| Crystal | Space group | Method | Remark | Result |
|---|---|---|---|---|
| cubic SrTe(100)/Sr3Ti2Te7(001) [I4/mmm] stack | - | ML-r²SCAN+rVV10 with HSE06 band edges | - | valence offset (film less substrate) -0.36 eV |
| interface between Co(0001) and BN(110) (zinc blende type) | - | ML-r²SCAN+rVV10 with HSE06 band edges | - | electron barrier 3.02 eV |
| Y4HfGe2O12 | Pmmn | ML-r2SCAN | - | mean lattice thermal conductivity with one isotope of each element at 300 K by the Boltzmann equation in r2SCAN 9.1 W/(m K) |
| PtGe on AlGaAs2(001) | - | ML-r²SCAN with HSE06 band edges | this method failed a lab check | electron barrier 1.00 eV |